Machine-learning estimates, not calculations

compound & method & ideal work of separation [J/m^2] \\
\hline
cubic AgBr (100) on hexagonal BN (0001) & ML-estimated r²SCAN+rVV10 & 0.36 \\